Q: What does an ML model of the study of adsorption in HSE06+D4 (starting from r²SCAN's structures) give for the (001) face of CuSe2Cl in #14?
A: The adsorption energy of H by HSE06+D4 is 0.4 eV.

Q: What does ML-r2SCAN meta-GGA give for the (010) face of Mn2GaNi3PdIn in #31?
A: The adsorption energy of H by r2SCAN is -0.5 eV.

Task: estimate the ML-RPBE result for the (0001) face of La3Co in #167.
Answer: adsorption energy of H by RPBE -0.6 eV

Task: estimate the ML-RPBE result for the (0001) face of Ni2AlTe2 in #194.
Answer: adsorption energy of H by RPBE 0.8 eV

Q: What does ML-RPBE give for the (212) surface of Th3IrTe2 in P4/mmm?
A: The adsorption energy of O by RPBE is -2.6 eV.

Q: What does ML-r2SCAN meta-GGA give for the (112) surface of HfMoN in I4/mmm?
A: The adsorption energy of CO by r2SCAN is -2.8 eV.

Task: estimate the ML-r2SCAN meta-GGA result for the (10-11) face of Hf2Ti2Pt15 in #166.
Answer: adsorption energy of F by r2SCAN -1.5 eV

Task: estimate the ML-RPBE result for the (331) face of Sc2Ni in #227.
Answer: adsorption energy of N by RPBE -2.7 eV

Task: estimate the ML model of the study of adsorption in HSE06 (starting from r²SCAN's structures) result for the (001) face of ThCo2Si2 in #139.
Answer: adsorption energy of CO by HSE06 -1.6 eV

Task: estimate the ML-RPBE result for the (115) face of Ta3InSnHg7 in #38.
Answer: adsorption energy of H by RPBE -0.3 eV

Q: What does ML-BEEF-vdW, on RPBE's structures give for the (101) surface of YCr2C in Cmcm?
A: The adsorption energy of H by BEEF-vdW is -0.9 eV.

Task: estimate the ML-r2SCAN meta-GGA result for the (110) surface of Nb10Zn5B2C3 in P422.
Answer: adsorption energy of CO by r2SCAN -2.7 eV

Q: What does ML-RPBE give for the (20-1) surface of Sr2PtAu2 in C2/m?
A: The adsorption energy of N by RPBE is 1.3 eV.

Q: What does an ML model of the study of adsorption in HSE06+D4 (starting from r²SCAN's structures) give for the (111) face of TlLaS2 in #227?
A: The adsorption energy of O by HSE06+D4 is 1.1 eV.

Task: estimate the ML-r2SCAN meta-GGA result for the (001) face of CuSSe in #62.
Answer: adsorption energy of H by r2SCAN 0.0 eV

Task: estimate the ML model of the study of adsorption in HSE06 (starting from r²SCAN's structures) result for the (010) face of InGaTe2 in #61.
Answer: adsorption energy of CH3 by HSE06 1.4 eV